## Co$_2$MnSi(111)/InSe(0001) [P$\bar{6}$m2]
ML-r²SCAN+rVV10 with HSE06 band edges results
remark: this method failed a lab check
E$_c$ − E$_F$ at the interface: 0.47 eV